Surrogate-model predictions

We ran surrogate HSE06 on a defect pair of C-site As and a vacancy on the C sublattice in beta-SiC (remark: shallow levels aren't counted) and found that its charge-state transition level (3+/+) referenced to the VBM is 1.12 eV.

We ran ML-predicted HSE06 on a defect pair of Hf-site Mo and an interstitial Co atom in Hf1 O2 [No. 29] (remark: shallow levels aren't counted) and found that its charge-state transition level (2+/+) referenced to the VBM is 2.96 eV.